Estimates, from a fitted model

# ML-estimated direct gap [electronvolts]; ML-estimated band-gap energy [electron volts]; ML-estimated bulk modulus B [GPa]; ML-estimated static relative permittivity
Hg₃AsCl₃ | 2.8, 2.7, 23.2, 16.6
SnS0.96Se0.04 [Pnma] | 1.3, 1.1, 35.4, 30.1
Ca₀.₈₁Mg₀.₁₉O | 6.7, 6.6, 120, 11.9
HoFeGe2S7 | 1.7, 1.7, 45.9, 11.1
Cu3AsSe3S | 0.74, 0.76, 71, 14.0
BiAg₃S₃ | 1.7, 1.6, 32.2, 30.9
Ge₀.₀₆Sn₀.₉₄S | 1.3, 1.1, 33.8, 31.1
Al₂CeN₃ | 2.4, 2.9, 169, 18.9